ML estimates for real and hypothetical materials

Compound, Space group, System, Method, Remark, Result
CrMo3C3, "Pmm2, no. 25", -, ML-r2SCAN meta-GGA, -, average linear thermal expansion coefficient at room temperature 5.5 ppm/°C
NbCs2SeBr5, "I4mm, no. 107", -, ML-r2SCAN+rVV10, -, hole effective mass 1.65 m_e
Ni2Gd3SrGe6, "Pca21, no. 29", -, ML-r2SCAN meta-GGA, -, ħω_p 2.77 eV
UPb2Tl3Te6, "C2/m, no. 12", temperature: 300, ML-r2SCAN+rVV10, -, direction-averaged phonon thermal conductivity of the isotopically pure crystal at room temperature from the Boltzmann transport equation with r2SCAN 0.54 W m-1 K-1
Zn3BeSe4, P-43m, "interstitial H, in the growth that favours it most", ML-r2SCAN with HSE06 band edges, further charges may be stable, formation energy with the Fermi level at midgap 2.23 eV
Au3Bi2Ag3O8, "P63/mmc, no. 194", -, ML-r2SCAN meta-GGA, -, G 16.5 GPa
Mg4KP3, "P4/mmm, no. 123", (100) facet, ML-r2SCAN+rVV10, -, ionization energy 3.93 eV
Cu8GeSi3O16, R-3, -, ML-r2SCAN+U, -, bulk elastic modulus 121 GPa